compound  symmetry  functional  CB spin splitting [meV]
Ca3Ga2S6  R3  ML-r2SCAN with spin–orbit coupling  0.0
K<sub>6</sub>SP<sub>4</sub>  P6<sub>3</sub>mc, No. 186  ML-r2SCAN with spin–orbit coupling  0.0
Ba<sub>2</sub>MgSbAs  Cmc2<sub>1</sub>, No. 36  ML-r2SCAN with spin–orbit coupling  0.0
Ba<sub>2</sub>HfTe<sub>4</sub>  I4/mmm, No. 139  ML-r2SCAN with spin–orbit coupling  0.0